Estimates for ideal, clean interfaces

At the ML-r²SCAN+rVV10 level, Pd(111) deposited on W5Si3(100) shows a work of separation of 3.99 J/m².
At the ML-r²SCAN+rVV10 level, F-43m TiNiSn(110) on F-43m LiZnP(110) shows a work of separation of 2.47 J/m².
According to ML-r²SCAN+rVV10, Fm-3m TaC(100) on R-3m RbErS2(10-11) (remark: this method failed a lab check: work of separation) has a work of separation of 0.58 J/m².
At the ML-r²SCAN+rVV10 level, Sr(001)/MgTiO3(0001) (remark: this method failed a lab check: a work of adhesion's change between two substrates) shows a work of separation of 1.41 J/m².
According to ML-r²SCAN+rVV10, KYS2(0001) deposited on InSe(0001) (P63/mmc) has a work of separation of 0.22 J/m².
At the ML-r²SCAN+rVV10 level, P4/nmm PbBrF(001) on F-43m InAs(100) shows a work of separation of 0.49 J/m².
According to ML-r²SCAN+rVV10, Hf2Ge(211) deposited on Pt(100) has a work of separation of 5.67 J/m².
According to ML-r²SCAN+rVV10, Ca4Bi2O(001) deposited on InGaO3(10-12) has a work of separation of 1.2 J/m².